ML estimates (not first-principles results):

ML-r2SCAN+rVV10 with HSE06 band edges gives monolayer ZrNCl on Rh(111) (remark: this method failed a lab check) an electron barrier height of 0.25 eV. ML-r2SCAN+rVV10 with HSE06 band edges predicts that RuO2(110)/ML ZrSe2 (remark: this method failed a lab check) has an electron barrier height of 0.57 eV. ML-r2SCAN+rVV10 with HSE06 band edges gives CuZn(110)/ML PdSe2 (remark: this method failed a lab check) an electron barrier height of 0.94 eV. ML-r2SCAN+rVV10 with HSE06 band edges gives monolayer MoSSe (S side down) on PtTe (remark: this method failed a lab check) an electron barrier height of 0.55 eV. ML-r2SCAN+rVV10 with HSE06 band edges gives monolayer BiOCl on RuAl(110) (remark: this method failed a lab check) an electron barrier height of -0.26 eV. ML-r2SCAN+rVV10 with HSE06 band edges predicts that monolayer α-In2Se3 (octahedral In down) on In(001) (remark: this method failed a lab check) has an electron barrier height of -0.53 eV. ML-r2SCAN+rVV10 with HSE06 band edges gives monolayer α-In2Se3 (tetrahedral In down) on V(110) (remark: this method failed a lab check) an electron barrier height of 0.55 eV. ML-r2SCAN+rVV10 with HSE06 band edges gives Zr(0001)/ML BiOI (remark: this method failed a lab check) an electron barrier height of -0.71 eV.